Neural-network predictions for known or invented materials (not calculations):

When the Ti-Tl-In-Sn compound Ti$_{4}$Tl$_{4}$InSn$_{3}$ (P4/nmm) is calculated with ML-r2SCAN meta-GGA, the interband contribution to ε$_{2}$ at 0.75 eV is 44.2.

We ran ML-r2SCAN meta-GGA on barium calcium iron oxide (Ba$_{2}$CaFe$_{3}$O$_{6}$) (Fmmm) and found that its elastic tensor component C$_{33}$ is 153 GPa.

We ran ML-r2SCAN meta-GGA on the Zr-Sc-Au compound ZrSc$_{2}$Au$_{6}$ (C2/m) and found that its ħω_p,min is 2.72 eV.

We ran ML-r2SCAN meta-GGA on calcium zinc oxide (CaZn$_{3}$O$_{4}$) (Pmn2$_{1}$) and found that its elastic tensor component C$_{12}$ is 114 GPa.

We ran ML-r2SCAN meta-GGA on the Ba-Rh-Zn compound Ba$_{4}$RhZn$_{3}$ (Pmm2) and found that its electronic DOS g(E$_{F}$) is 0.78 per eV per atom.

When magnesium nickel manganese oxide (Mg$_{8}$Ni$_{3}$Mn$_{2}$O$_{13}$) (P-1) is calculated with ML-HSE06 hybrid DFT, the clamped-ion polarisability is 27.1 Å³ per formula unit.

When LiAl$_{4}$AgP$_{2}$Se$_{4}$ (I-4m2) is calculated with ML-r²SCAN+rVV10 and r²SCAN, the hole polaron stabilization energy is 39 meV.

We ran ML-r2SCAN meta-GGA on the RbNaCuSi$_{4}$O$_{10}$(001) surface (P-1) and found that its mean in-plane tensile surface stress is -0.05 N/m.